{"compound": "junction between β-Al0.25In0.25Ga1.5O3 and β-(Al0.25Ga0.75)2O3 (substrate: β-In0.25Ga1.75O3(001))", "method": "an ML model of a dielectric-dependent hybrid + spin-orbit coupling", "remark": "this method failed a lab check", "ΔEc (second layer relative to the first layer) [eV]": 0.30}
{"compound": "junction between K0.5Na0.5TaO3 and SrSn0.25Ti0.75O3 (substrate: SrTiO3(001))", "method": "an ML model of a dielectric-dependent hybrid + spin-orbit coupling", "remark": "this method failed a lab check", "ΔEc (second layer relative to the first layer) [eV]": -0.01}
{"compound": "junction between LaGaO3 and NaNbO3 (substrate: SrTiO3(001))", "method": "an ML model of a dielectric-dependent hybrid + spin-orbit coupling", "remark": "this method failed a lab check", "ΔEc (second layer relative to the first layer) [eV]": -2.36}
{"compound": "junction between KTa0.5Sb0.5O3 and NaTa0.25Nb0.75O3 (substrate: SrTiO3(001))", "method": "an ML model of a dielectric-dependent hybrid + spin-orbit coupling", "remark": "this method failed a lab check", "ΔEc (second layer relative to the first layer) [eV]": -1.42}